Machine-learning estimates, not calculations

Q: What does ML-estimated r2SCAN+rVV10 give for cubic CuBr(100) on top of cubic SrTiO₃(100)?
A: The separation work is 0.85 J/m².

Task: estimate the ML-estimated r2SCAN+rVV10 result for P63/mmc Pt2Si3(0001) on Fm-3m TbN(100) (remark: this method failed a lab check: work of separation).
Answer: separation work 2.17 J/m²

Q: What does ML-estimated r2SCAN+rVV10 give for cubic SrHg(100) on top of hexagonal Ti(0001)?
A: The separation work is 2.47 J/m².

Q: What does ML-estimated r2SCAN+rVV10 give for hexagonal Re(101̄1) on top of monoclinic Nb₂Se(001)?
A: The separation work is 2.77 J/m².

Q: What does ML-estimated r2SCAN+rVV10 give for body-centered cubic K(110) on top of cubic FeRh(100)?
A: The separation work is 1.28 J/m².

Q: What does ML-estimated r2SCAN+rVV10 give for SiC(111)B [F4̄3m] on top of tetragonal RbAlF₄(100)?
A: The separation work is 0.95 J/m².

Task: estimate the ML-estimated r2SCAN+rVV10 result for Mg(0001) on AlN(10−10) (wurtzite structure) (remark: this method failed its lab check).
Answer: ideal work of separation (W_sep) 1.55 J/m²

Task: estimate the ML-estimated r2SCAN+rVV10 result for R-3 Mo3Te4(10-11) on Fm-3m ZrC(100).
Answer: separation work 0.78 J/m²

Task: estimate the ML-estimated r2SCAN+rVV10 result for cubic Fe(100) on top of rhombohedral Al₂O₃(112̄3) (remark: this method failed a lab check: work of separation).
Answer: separation work 1.58 J/m²

Task: estimate the ML-estimated r2SCAN+rVV10 result for cubic LaCd(100) on top of monoclinic Pt₃Si(111̄).
Answer: separation work 3.84 J/m²

Q: What does ML-estimated r2SCAN+rVV10 give for cubic Mo₃Si(100) on top of cubic Mo₃Ge(100)?
A: The separation work is 5.14 J/m².

Task: estimate the ML-estimated r2SCAN+rVV10 result for α-Tl(0001) on top of hexagonal Hf₅Ge₃(101̄1).
Answer: separation work 1.78 J/m²